| formula | space group | case | method | remark | result |
|---|---|---|---|---|---|
| Fm-3m Pt(111) on Fm-3m Ba2MgWO6(110) | - | - | ML-r²SCAN+rVV10 with HSE06 band edges | this method failed a lab check | φ_Bn 1.4 eV |
| LaScO3/PbZr0.75Hf0.25O3 on Sr0.5Pb0.5Hf0.25Sn0.75O3(001) | - | - | an ML model of a dielectric-dependent hybrid + spin-orbit coupling | this method failed a lab check | band offset VBM(LaScO3) − VBM(PbZr0.75Hf0.25O3) -0.8 eV |
| MgBi6S9 | No. 12 | one magnesium and one bismuth atom with their lattice sites swapped, charge: 0 | ML-r²SCAN+rVV10 | - | antisite pair formation energy (nearby sites) 0.1 eV |
| 1L BiOI on a VTe2 electrode | - | - | ML-r²SCAN+rVV10 | - | W_ad (unrelaxed) 0.2 J/m2 |
| Si(110) contacted by YPt2, with Ge segregation | - | - | ML-r²SCAN with HSE06 band edges | this method failed a lab check | φ_Bn 0.6 eV |
| Hf5La4 | No. 87 | - | ML-r2SCAN meta-GGA | - | average linear thermal expansion coefficient at room temperature 9 ×10⁻⁶ K⁻¹ |
| 1L MoSe2 on a Rh(100) electrode | - | - | ML-r²SCAN+rVV10 with HSE06 band edges | this method failed a lab check | φ_Bn 0.9 eV |
| a-Si0.48Ta0.31Y0.21Ox | - | - | an ML model of a learned potential | - | ρ 4.5 g/cm^3 |